A fitted model's guesses for known or invented materials (not calculations)

1. junction between InAs and CdSe (substrate: CdSe₀.₀₆₂₅Te₀.₉₃₇₅(110)): ML-HSE06+SOC (remark: this method failed a lab check) valence band lineup (InAs measured from CdSe) 0.75 eV
2. Sc2InW3N9 (space group P42/ncm): ML-PBEsol E_form -0.67 eV/atom
3. LaPd₄Si (space group Pnma, no. 62), (015) surface plane: ML-r2SCAN surface formation energy 1.32 J m-2
4. Li₄MgCd₃Sb₄ (space group F4̄3m, no. 216): ML-r2SCAN (remark: without LO-TO splitting) highest phonon wavenumber at q = 0 (without LO–TO splitting) 308 cm-1
5. Pr₂ZrS₅ (space group Pbam, no. 55): ML-r2SCAN (remark: without LO-TO splitting) highest phonon wavenumber at q = 0 (without LO–TO splitting) 348 cm-1
6. TaNbPb (space group P4/nmm, no. 129), (001) surface plane: ML-r2SCAN work function φ 4.23 eV
7. crystalline Hf3TiC4 on amorphous SiO2: ML-r2SCAN (remark: a learned potential made the glass; this method failed a lab check) effective workfunction Φ_eff 4.47 eV
8. Y₂CoTi₂N₅ (space group C2/m, no. 12): ML-r2SCAN estimated energy gap 0.00 eV